Estimates for ideal, clean interfaces

Within ML-r2SCAN+rVV10, P6$_3$/mmc LiNbO$_2$(0001) grown on Fm-3m Rb$_2$Se(111) is found to have a work of separation of 0.9 J m⁻².
Fm-3m Li$_2$Se(110) grown on P4/nmm LaOBr(001) was studied in ML-r2SCAN+rVV10, where its work of separation equals 0.3 J m⁻².
Within ML-r2SCAN+rVV10, Au(111) on TiO2-ended BaTiO3(001) (cubic perovskite structure) (remark: this method failed a lab check: a work of adhesion's change between two substrates) is found to have a work of separation of 0.9 J m⁻².
P4$_2$/nmc Zn$_3$P$_2$(001) grown on P4mm BaTiO$_3$(100) was studied in ML-r2SCAN+rVV10, where its work of separation equals 1 J m⁻².